Output of a DFT surrogate for materials that may not exist (not simulated directly):

With ML-r²SCAN, we obtain for B2MoO6 (I-42m, No. 121) (remark: without LO-TO splitting) a highest zone-center phonon frequency of 1315 cm-1.
With ML-r²SCAN+rVV10, we obtain for MgSb2 (P43212) (remark: without LO-TO splitting) a highest zone-center phonon frequency of 264 cm-1.
With ML-r²SCAN, we obtain for Ta4Ti5Al2Li4O25 (Cmc2_1, No. 36) (remark: without LO-TO splitting) a highest zone-center phonon frequency of 968 cm-1.
Calculations on Nb2Cs4Cl5O2F5 (P-1, No. 2) with ML-r²SCAN (remark: without LO-TO splitting) yield a highest zone-center phonon frequency of 1062 cm-1.
Calculations on InZrPrN (P-6m2, No. 187) with ML-r²SCAN (remark: without LO-TO splitting) yield a highest zone-center phonon frequency of 470 cm-1.
Calculations on Si2ZrO6 (I4/m, No. 87) with ML-r²SCAN0 (remark: without LO-TO splitting) yield a highest zone-center phonon frequency of 1157 cm-1.
Calculations on Fe3Ge5Ru3 (Cmcm) with ML-r²SCAN (remark: without LO-TO splitting) yield a highest zone-center phonon frequency of 308 cm-1.
Calculations on Mg3ZrTi2N6 (P31m) with ML-r²SCANh (remark: without LO-TO splitting) yield a highest zone-center phonon frequency of 726 cm-1.